Task: estimate the ML-r²SCAN result for the V2ZnK2O7(001) surface (space group No. 113) (from the bulk band edges).
Answer: ionization potential 4.56 eV

Task: estimate the ML-r²SCAN result for the Al3GaN4(010) surface (space group No. 8) (from the bulk band edges).
Answer: ionization potential 6.09 eV

Q: What does ML-HSE give for the (112) surface of BaAgAsO4 (space group Cmcm) (from the bulk band edges)?
A: The ionization potential is 6.38 eV.

Task: estimate the ML-HSE result for the ZnMgS2(001) surface (space group No. 115) (from the bulk band edges).
Answer: ionization potential 6.78 eV

Q: What does ML-HSE give for the Ba4Cs2O7(01-1) surface (space group No. 2) (from the bulk band edges)?
A: The ionization potential is 3.00 eV.

Task: estimate the ML-HSE result for a (20-1)-oriented surface of Sb2O3 (antimony trioxide) (space group No. 12) (from the bulk band edges).
Answer: ionization potential 5.83 eV

Task: estimate the ML-HSE result for the VMnBiO5(100) surface (space group No. 2) (from the bulk band edges).
Answer: ionization potential 5.53 eV

Task: estimate the ML-HSE result for the TlCa3S4Br(100) surface (space group No. 62) (from the bulk band edges).
Answer: ionization potential 6.57 eV

Task: estimate the ML-r²SCAN result for the (110) surface of SrSnCl6 (space group Fm-3m) (from the bulk band edges).
Answer: ionization potential 8.41 eV

Q: What does ML-r2SCAN+rVV10 give for the Li7MnGe7BiTe10(41-1) surface (space group No. 3) (from the bulk band edges)?
A: The ionization potential is 4.80 eV.

Task: estimate the ML-HSE result for the VCuCs2O5(10-2) surface (space group No. 11) (from the bulk band edges).
Answer: ionization potential 5.85 eV

Q: What does ML-r2SCAN+U give for the Fe4DyBaO7(001) surface (space group No. 1) (from the bulk band edges) (remark: 4f levels left out)?
A: The ionization potential is 4.20 eV.

Task: estimate the ML-r²SCAN result for the BeMgSe2(112) surface (space group No. 115) (from the bulk band edges).
Answer: ionization potential 6.15 eV

Task: estimate the ML-HSE result for the (131) surface of VRuO4 (space group C2/m) (from the bulk band edges).
Answer: ionization potential 6.63 eV

Task: estimate the ML-r²SCAN result for the (001) surface of LuNbO4 (space group P2/c) (from the bulk band edges).
Answer: ionization potential 7.86 eV

Task: estimate the ML-r²SCAN result for the (100) surface of CaAc2O4 (space group Pnma) (from the bulk band edges).
Answer: ionization potential 4.09 eV

Task: estimate the ML-HSE result for the Nb7Li23SrO30(001) surface (space group No. 15) (from the bulk band edges).
Answer: ionization potential 6.29 eV

Task: estimate the ML-HSE result for the ThAg2F6(017) surface (space group No. 71) (from the bulk band edges).
Answer: ionization potential 7.73 eV

Q: What does ML-r²SCAN give for the (010) surface of C12H12Cu2O4S4 (space group P21/c) (from the bulk band edges)?
A: The ionization potential is 5.14 eV.

Q: What does ML-r²SCAN give for the PtTa2Sm2Sr2O11(111) surface (space group No. 2) (from the bulk band edges) (remark: 4f levels left out)?
A: The ionization potential is 4.90 eV.

Task: estimate the ML-HSE result for the (110) surface of Ag2GeTeS2 (space group Cmc21) (from the bulk band edges).
Answer: ionization potential 5.88 eV

Task: estimate the ML-r2SCAN+rVV10 result for the Bi2Ca2Sr2O(001) surface (space group No. 139) (from the bulk band edges).
Answer: ionization potential 3.41 eV

Task: estimate the ML-HSE result for the CdZn3Al8P8S4(20-1) surface (space group No. 5) (from the bulk band edges).
Answer: ionization potential 6.25 eV

Q: What does ML-HSE give for the Bi2AgCeLi2(10-11) surface (space group No. 164) (from the bulk band edges)?
A: The ionization potential is 3.36 eV.